* Ga2GeAs2 (Imm2), Fe on Ga's site, in the growth that favours it most: ML-r2SCAN+rVV10 with HSE06 band edges (remark: further charges may be stable) midgap formation energy 1.16 eV
* trigonal Cd2Al2S5 (P-3m1): ML-r2SCAN+rVV10 κL (avg., isotopically pure, 300 K, r2SCAN-BTE) 5.3 W/mK